Machine-learning estimates, not calculations

diamond cubic Si (Fd-3m), single Ga atom replacing Si directly beside Mg on the Si sublattice by surrogate HSE06 → pair binding energy at total charge -1 0.91 eV
beta-Ga2O3 (C2/m), Sn_Ga-Cl_i complex by ML-HSE06 → binding energy associated with Sn_Ga(+1) + Cl_i(0) → Sn_Ga–Cl_i(+1) -0.04 eV